Surrogate-model predictions

crystal & theory & remark & work of separation [J/m²] \\
\hline
hexagonal SrPd$_5$(10$\bar{1}$0) on β-Ta$_2$N(11$\bar{2}$$\bar{1}$) & ML-estimated r²SCAN+rVV10 & - & 4.36 \\
CrB-type tantalum monoboride (010) on hexagonal yttrium disilicide (10$\bar{1}$0) & ML-estimated r²SCAN+rVV10 & - & 4.22 \\
P-3m1 ZrTe2(0001) on Fm-3m Rb2O(111) & ML-estimated r²SCAN+rVV10 & this method failed a lab check: work of separation & 0.46 \\
CsCl-type TiTc(100) on antifluorite dirhodium phosphide (100) & ML-estimated r²SCAN+rVV10 & - & 4.9 \\